Estimates, from a fitted model

Each compound, then its ML-estimated shear modulus [GPa]
Ti2ScC 65
Co$_3$Ge$_4$ 70
RhNi$_3$ 84
Y$_4$Li$_3$Te$_2$P$_3$O$_{21}$ 54
BiCu$_{2.48}$Mn$_{4.52}$O$_{12}$ 82
Na$_{0.92}$K$_{0.08}$MgF$_3$ 42.4
PdFeCr 67
Al2Sb2PdSe7S3 12.3
tetragonal Al$_2$Nd$_2$CaO$_7$ (I4/mmm) 108
TmLu 28.7
TeSiW 40.9
Sc2SrFe2O7 73
S$_5$SiB$_2$ 14.6
Hf$_2$Y$_5$Rb$_3$O$_{13}$ 61
Fe0.97Ni0.03 76
BaKBr$_3$ 8.5
TaGa$_{0.0299}$Si$_{0.9661}$ 112
CaCd2 22.3
Ta$_{1.3}$Ti$_{1.7}$Al$_{0.81}$C$_2$ 137
In$_{1.84}$Al$_{0.16}$S$_3$ 23.0
FeTaSc 49.8
tetragonal NbMnO$_4$ (P4$_2$/mnm) 72
P$_4$C 17.6
Al$_{0.9}$P$_{0.1}$ 36.0
VTiPt 75
Ba$_2$GeO$_4$ 34.3
hexagonal S$_6$N (P6$_3$/mmc) 6.8
P21/c NaSc5H2O9 63
Zr0.8Ti0.2C0.94 170
Mn0.1Os0.9 249
GePt$_2$C 66
Nb$_3$Si$_3$Ni 123